Estimates, from a fitted model

For each compound: ML-estimated coefficient of thermal conductivity [W m⁻¹ K⁻¹]; ML-estimated volume per atom [Å³]; ML-estimated nanoindentation hardness [GPa]; ML-estimated melting point T_m [K]; ML-estimated formation enthalpy [eV/atom]
TmNiP, 14.3, 16.25, 6.6, 1900, -1.3
Nd(InSe2)3, 0.65, 25.9, 2.01, 1300, -1.0
EuLiS₈W₂, 1.73, 22.8, 2.30, 1100, -1.0
AsCrSc, 5.4, 16.58, 5.8, 1900, -0.9
InGeTe₂.₉₅Se₀.₀₅, 0.68, 31.3, 1.27, 870, -0.26
Se₀.₈₇Te₂.₁₃Br₃.₇₁O₀.₂₂, 0.466, 33.1, 0.71, 440, -0.35
cubic Gd₂.₉Pb₀.₁Fe₅O₁₂ [Ia3̄d, No. 230], 4.47, 12.12, 11.0, 1900, -2.5
CaNi(CO3)2, 4.92, 10.37, 4.25, 1400, -2.0
Cu₃NbS₃.₈₉Se₀.₁₁, 3.72, 20.4, 3.33, 1400, -0.71
cerium(IV) germanate, 8.0, 12.67, 9.5, 1800, -2.8
Dy₂K₂O₅S₂Tm₂, 2.25, 18.05, 4.45, 1900, -3.2
AlBa₆InSb₆, 0.72, 37.8, 2.25, 1400, -1.0
NbSe₄Tl₃, 0.347, 30.1, 0.95, 910, -0.58
Cd₀.₃₃Zn₀.₆₇Te, 2.71, 29.7, 1.01, 1300, -0.55
K2BaSrP2, 1.07, 32.6, 2.02, 1200, -0.9
Si₂Te₆V₃, 2.16, 25.2, 2.53, 1200, -0.42